Estimates, from a fitted model

Columns: ML-estimated melting point [kelvin]; ML-estimated θ_D [kelvins]; ML-estimated enthalpy of formation [eV atom⁻¹]; ML-estimated room-temperature thermal conductivity [W/(cm K)]; ML-estimated bulk modulus [GPa]
Er1 F6 K3 = 1300 289 -3.58 0.023 35
Bi1 Br1 F8 (P-1, No. 2) = 410 175 -1.47 0.0065 17
Cl6 Gd1 Rb3 = 1000 168 -2.41 0.010 17
Mg2O5W = 1900 509 -2.70 0.043 130
O11 Sc2 Ti4 = 2100 645 -3.47 0.044 170
Br8 Mn1 W1 = 550 125 -0.73 0.010 14
B2 O6 Sr1 Ti1 = 1600 539 -3.06 0.050 110
Al1 Li1 S2 = 1500 420 -1.50 0.10 50
Cu0.89Ge1.85Si0.75P2.5 = 1000 394 -0.15 0.041 77
Ir1 Ru1 = 2600 454 -0.04 1.0 330
C3 Pd2 = 1400 364 0.24 0.27 140
Al1 Si2 = 970 511 0.03 0.55 90
Ge0.91Sn0.09Sb6Te10 (R-3m, No. 166) = 800 171 -0.15 0.0080 35
Au1 Br6 Na3 = 580 138 -1.13 0.0053 16
In9 Ni8 Y26 = 1300 239 -0.48 0.042 58
zirconium tetraiodide = 710 113 -1.01 0.0075 11
Co2S3 = 1300 454 -0.53 0.077 100
Ga17Fe10 = 1000 358 -0.18 0.056 120
RuRe = 2800 468 -0.13 0.70 340
TbScS3 = 1700 327 -2.28 0.015 80
In3Te2IrPt3 = 1300 199 -0.48 0.029 120
F6 O1 = 100 157 -0.20 0.015 5.3
iron(III) iodide = 620 120 -0.30 0.011 13
Br3CF = 240 130 -0.43 0.010 7.9
Al2 Cd1 = 780 301 0.05 1.0 66
Ag1 P1 S1 Si1 = 1200 287 -0.37 0.016 70
Cr1 Ge2 = 1200 467 -0.04 0.039 120
Sm3Al5O12 = 2200 638 -3.65 0.08 180
Cu1 O3 Pd1 (Pmma, No. 51) = 1100 352 -0.55 0.09 110
Ca1 Hf2 O5 = 2600 459 -3.76 0.042 160
Y0.998Tb0.002 = 1800 243 -0.09 0.14 41